{"formula": "AgPbBr₃", "sg": "No. 11", "xc": "ML-HSE", "predicted E_gap [eV]": 3.30}
{"formula": "Ba₃Sc₂O₅Br₂", "sg": "No. 139", "xc": "ML-HSE", "predicted E_gap [eV]": 5.25}
{"formula": "BaSrMnTe3", "sg": "C2/c", "xc": "ML-HSE", "predicted E_gap [eV]": 2.28}
{"formula": "Mg₃BaTe₄", "sg": "No. 215", "xc": "ML-G0W0 with spin-orbit coupling", "predicted E_gap [eV]": 3.35}
{"formula": "BaPb₅S₆", "sg": "No. 12", "xc": "ML-HSE", "predicted E_gap [eV]": 1.57}
{"formula": "Hf₂Sc₂ZnCdN₆", "sg": "No. 12", "xc": "ML-HSE", "predicted E_gap [eV]": 2.21}
{"formula": "K9In5Bi7S22", "sg": "P-3m1", "xc": "ML-HSE", "predicted E_gap [eV]": 0.00}
{"formula": "ZrW₂O₈ (zirconium tungstate)", "sg": "No. 163", "xc": "ML-GW (G₀W₀@r²SCAN)", "predicted E_gap [eV]": 5.93}